Estimates from a network trained on simulations for known or invented materials (not first-principles results).

[ML-r²SCAN] (10-10)-oriented hexagonal lutetium manganite surface (P63cm), from the bulk band edges: ionization potential = 4.83 eV